Estimates, from a fitted model

# ML-estimated Debye temperature θ_D [K]; ML-estimated elastic modulus E [GPa]; ML-estimated formation enthalpy [eV/atom]; ML-estimated thermal conductivity [W/(m K)]
ErCr3B2: 540 280 -0.35 18
Ti5Sn2Ga: 370 150 -0.49 4.5
BaLuPt2 intermetallic: 170 74 -1.0 20
KFe2: 220 35 0.28 12
sodium copper antimonide (NaCuSb): 230 46 -0.25 14
BaTe12Pt4: 200 71 -0.48 1.1
aluminum molybdenum carbide (Al0.05Mo0.95C2) (P6/mmm, no. 191): 720 380 0.01 44
MgMn2Rh intermetallic: 350 130 -0.26 17